Surrogate-model predictions

According to estimated r2SCAN+rVV10, a cubic NiMnSb(111)/cubic Nb$_{3}$Ge(100) stack has a W$_{sep}$ of 3.45 J/m2.
At the estimated r2SCAN+rVV10 level, a bcc K(110)/tetragonal Mo$_{2}$B(211) stack shows a W$_{sep}$ of 1.1 J/m2.
According to estimated r2SCAN+rVV10, Pm-3n Mo3Si(100) on P2/c InTaO4(11-1) (remark: this method failed a lab check: work of separation) has a W$_{sep}$ of 1.91 J/m2.
At the estimated r2SCAN+rVV10 level, MoSi$_{2}$(001) with a V(110) overlayer (remark: this method has passed no lab check, and failed one on pairs that react) shows a W$_{sep}$ of 4.83 J/m2.
At the estimated r2SCAN+rVV10 level, an orthorhombic Zr$_{3}$AlN(021)/rhombohedral Sr$_{2}$NI(10$\bar{1}$4) stack (remark: this method failed a lab check: work of separation) shows a W$_{sep}$ of 1.14 J/m2.
At the estimated r2SCAN+rVV10 level, a tetragonal Zr$_{3}$GeO$_{8}$(101)/ferroelectric orthorhombic HfO$_{2}$(210) stack shows a W$_{sep}$ of 3.39 J/m2.
According to estimated r2SCAN+rVV10, Pbcn W2C(010) on Fm-3m Ir(111) has a W$_{sep}$ of 5.66 J/m2.
According to estimated r2SCAN+rVV10, a pyrite-type PdAs$_{2}$(100)/cubic Ca(100) stack has a W$_{sep}$ of 2.09 J/m2.
According to estimated r2SCAN+rVV10, PdCoO$_{2}$(01$\bar{1}$1) with a Pd(001) overlayer (remark: this method has passed no lab check, and failed one on pairs that react) has a W$_{sep}$ of 2.11 J/m2.
According to estimated r2SCAN+rVV10, a cubic C(111)/cubic PbSe(110) stack has a W$_{sep}$ of 1.57 J/m2.
According to estimated r2SCAN+rVV10, a B2 VTc(110)/CsCl-type TlCl(100) stack (remark: this method failed a lab check: work of separation) has a W$_{sep}$ of 0.6 J/m2.
According to estimated r2SCAN+rVV10, the tetragonal CuAl2(101)/rhombohedral BaSnF6(11-20) interface (remark: this method failed a lab check: work of separation) has a W$_{sep}$ of 0.45 J/m2.
According to estimated r2SCAN+rVV10, a zinc-blende AlSb(100)/rhombohedral KLaS$_{2}$(10$\bar{1}$4) stack has a W$_{sep}$ of 0.8 J/m2.
According to estimated r2SCAN+rVV10, I41/amd Sn(100) on Fd-3m LiGa(110) has a W$_{sep}$ of 1.14 J/m2.
According to estimated r2SCAN+rVV10, a marcasite-type CuSe$_{2}$(101)/orthorhombic CuSbS$_{2}$(001) stack (remark: this method failed a lab check: work of separation) has a W$_{sep}$ of 0.46 J/m2.
According to estimated r2SCAN+rVV10, a cubic PrB$_{6}$(111)/hcp Tl(0001) stack has a W$_{sep}$ of 0.85 J/m2.